We used a machine-learned model to estimate what the named method would give for every value below; these are not calculations or measurements. Some random noise has been added.

System: the gold (001)/Si-terminated cobalt monosilicide (111) stack with an amount of H equivalent to 0.81 ML between the layers (remark: not checked against measurements); functional: ML-predicted r2SCAN; relaxed work of separation: 1.0 J/m².
Next is a layer of ruthenium (0001) on a substrate of dinickel boride (101) with 0.50 ML of S sandwiched between them (remark: not checked against measurements), where ML-predicted r2SCAN puts the separation energy per unit area (after relaxation, impurity kept on the side that minimizes the energy) at 1.2 J/m².
Question: For chromium (110) on yttrium oxide (110) with 6.3e14 atoms/cm² of Cl where the two meet (remark: this method failed a lab check: a work of adhesion's change between two substrates), what is the work of adhesion (energy per area to part the interface into relaxed surfaces, leaving the impurity where the energy is lower) in ML-predicted r2SCAN+rVV10? Answer: 0.6 J/m².
In ML-predicted r2SCAN, the relaxed separation work (lower of the values for leaving the impurity on the film or on the substrate) associated with the ruthenium (0001)/strontium oxide (110) interface with 4.5e14 Mn atoms per square centimetre (remark: not checked against measurements) is about 2.4 J/m².
The ML-predicted r2SCAN value of the impurity-modified work of separation for platinum (111) in contact with α-cristobalite-type silica (001) across an interface containing 7.0 atoms of O per square nanometre (remark: not checked against measurements) is 1.26 J/m².
